Learned estimates of DFT results for known or invented materials (not simulated directly)

SrMg$_9$Ir$_2$ intermetallic (I4$_1$/amd), (310) facet by ML-RPBE → ΔE_H (RPBE) -0.48 eV
Sb2SnO5 (P1) by ML-r²SCAN+U+rVV10 → ΔH$_f$ -1.60 eV/atom
LiVO(SO4)2 (P212121) by ML-r2SCAN → hole effective mass 10.4 m_e
CrGaTe$_3$ homobilayer by ML-r²SCAN+rVV10 (remark: this method failed a lab check) → reversible work of separation per unit interface area 0.273 J m⁻²
Sr$_2$Pd$_3$SnSb$_4$ (strontium palladium tin antimonide) (P-4m2) by ML-r²SCAN+rVV10 → estimated band gap 0.00 eV
Mn$_3$ScO$_6$ (manganese scandium oxide) (Ibca) by ML-r2SCAN → ε$_s$ 16.2
LuBiO$_3$ (lutetium bismuth oxide) (R3c), neutral Bi vacancy, Bi-rich by ML-r2SCAN → E$_{form}$ 5.63 eV
amorphous Ni46Ti42Bi12 oxide by ML-r²SCAN with HSE06's shift (remark: a learned potential made the glass; this method failed a lab check) → estimated Tauc optical gap 3.81 eV
Sr$_3$Te$_2$O (Pbam), O vacancy, in the growth that favours it most by ML-r²SCAN+rVV10 with HSE06 band edges (remark: further charges may be stable) → ΔH$_f$ (E$_F$ = E$_{VBM}$ + E$_g$/2) -0.24 eV
CdTe(001) with a LaZn$_5$ overlayer by ML-r²SCAN with HSE06 band edges (remark: this method failed a lab check) → n-SBH 0.06 eV
amorphous aluminum lutetium lanthanum oxide (Al$_{0.46}$Lu$_{0.28}$La$_{0.26}$O$_{1.5}$) by ML-r2SCAN (remark: a learned potential made the glass) → static k value 14.5
BaPd$_2$TlGa intermetallic (P4/nmm) by ML-r2SCAN → plasma frequency ω$_p$ 4.30 eV